Learned estimates of DFT results for possibly hypothetical materials (not calculations).

Task: estimate the ML-r2SCAN+rVV10 shifted to the HSE06 gap result for Li2Np2Mn10H7S4Cl11 (#2).
Answer: direct optical absorption coefficient α at λ = 589 nm 0.0 per μm

Q: What does ML-r2SCAN shifted to the HSE06 gap give for SnSbF5 (#9)?
A: The direct optical absorption coefficient α at λ = 589 nm is 0.0 per μm.

Q: What does ML-r2SCAN shifted to the HSE06 gap give for BiSnAsO6 (#149)?
A: The direct optical absorption coefficient α at λ = 589 nm is 0.0 per μm.

Task: estimate the ML-r2SCAN+rVV10 shifted to the HSE06 gap result for the magnesium gallium fluoride MgGaF6 (#12).
Answer: direct optical absorption coefficient α at λ = 589 nm 1.1 per μm